Surrogate-model predictions

When W occupying one Hf site paired with the Cr interstitial at nearest-neighbour distance in monoclinic HfO2 in P21/c is calculated with ML-predicted HSE06 (remark: shallow levels aren't counted), the ε(+1/0) referenced to the valence band edge is 3.75 eV.
We ran ML-HSE06 on a C_O substitution paired with a H atom at an interstitial site in theta-Al2O3 (remark: shallow levels aren't counted) and found that its ε(+5/+3) − E_V is 0.76 eV.
We ran surrogate HSE06 on the Ti_Ga-Fe_i complex in β-Ga2O3 (remark: shallow levels aren't counted) and found that its ε(+2/+1) above the valence band maximum is 2.92 eV.
We ran estimated HSE06 on the In-on-C substitution next to C at a site normally held by Si in 4H-SiC (remark: shallow levels aren't counted) and found that its transition level above valence band (0/-1) is 1.9 eV.